{"formula": "Be8BBr3F16", "sg": "Imm2", "xc": "ML-r2SCAN", "cohesive energy (E_coh) [eV atom⁻¹]": 5.01}
{"formula": "Mn3Ni12Sb", "sg": "P4/mmm", "xc": "ML-r2SCAN", "cell volume per atom [A^3/atom]": 11.6}
{"formula": "Y3Mg2Si3BiC", "sg": "Imm2", "xc": "ML-vdW-DF-cx", "cell volume per atom [A^3/atom]": 20.5}
{"formula": "olivine magnesium orthogermanate", "case": "germanium-on-oxygen antisite (Ge(O)), in the growth that favours it most", "xc": "ML-r²SCAN with HSE06 band edges", "remark": "further charges may be stable", "formation energy at the VBM for charge state +2 [eV]": -1.43}